Machine-learning estimates, not calculations

formula; space group; system; theory; remark; result
zinc-blende GaAs; F-43m; B on Ga's site next to interstitial Cr; estimated HSE06; shallow levels aren't counted; (+1/0) donor level below the conduction band 0.39 eV
4H-SiC; P63mc; interstitial Mn next to interstitial O; ML-predicted HSE06; shallow levels aren't counted; (+2/+1) double donor level below the conduction band 2.31 eV